# Estimates from a network trained on simulations for materials that may not exist

We ran ML-r2SCAN+rVV10 on monolayer SnSe on CuZn(110) and found that its unrelaxed work of separation is 0.96 J/m².
We ran ML-r²SCAN on melt-quenched amorphous BC:H (63 at.% B, 27 at.% C and 10 at.% H, 2.203 g/cc) (remark: a learned potential made the glass) and found that its static dielectric constant is 13.2.
We ran ML-r2SCAN+rVV10 on Bi(0001) on top of Si-terminated Mo3Si(110) (remark: this method failed a lab check) and found that its work of separation is 1.09 J/m².
We ran ML-r²SCAN on KNaTa2Si4O14 (Pc) and found that its electronic permittivity is 2.92.
When Ba1 Bi2 O4 (I4/m, no. 87) is calculated with ML-HSE06, the electronic permittivity is 4.10.
We ran ML-r2SCAN+rVV10 with HSE06 band edges on Ta at the Mo position in In2 Mo1 O10 Te2 (P21/c, no. 14) (in the growth limit that most favours this defect) (remark: further charges may be stable) and found that its formation energy with Fermi level in mid gap is 1.29 eV.
We ran ML-r2SCAN+rVV10 on bilayer KZr2H3O3 (remark: this method failed a lab check) and found that its work of separation is 0.417 J/m².
We ran ML-r²SCAN on the (11-21) surface plane of Al3 Rh2 V1 (P-3m1, no. 164) and found that its work function is 4.41 eV.